ML-r2SCAN+U gives Sn2VF6 (C2/c) a formation energy from the elements of -2.58 eV atom⁻¹. an ML model of the study of adsorption in HSE06 (starting from r2SCAN's structures) gives a (010)-oriented CuInSiTe4Zn surface (Pc, #7) a ΔE_H* (HSE06) of 0.92 eV.